Mg2NbVIn2N [I-4, tetragonal] | ML-SCAN | lead of parallel spins over the best other order -11 meV per magnetic atom
UW3O11 [Pmma, orthorhombic] | ML-r2SCAN+U | lead of parallel spins over the best other order -4 meV per magnetic atom
La6FeNiIn2 [I4mm, tetragonal] | ML-DFT (r2SCAN) | lead of parallel spins over the best other order -2 meV per magnetic atom
Tl2InCr2SiSe8 [C2/m, monoclinic] | ML-DFT (r2SCAN) | lead of parallel spins over the best other order -6 meV per magnetic atom
Ag16NiGa15Se24S8 [P1, triclinic] | ML-DFT (r2SCAN) | lead of parallel spins over the best other order -3 meV per magnetic atom
Fr2NpCr6Sn3O21 [P21/c] | ML-r2SCAN+U | lead of parallel spins over the best other order 1 meV per magnetic atom
LuNi6Te8 [P-3m1, trigonal] | ML-r2SCAN+rVV10 | lead of parallel spins over the best other order -2 meV per magnetic atom
CdMnCr4S8 [F-43m] | ML-DFT (r2SCAN) | lead of parallel spins over the best other order -5 meV per magnetic atom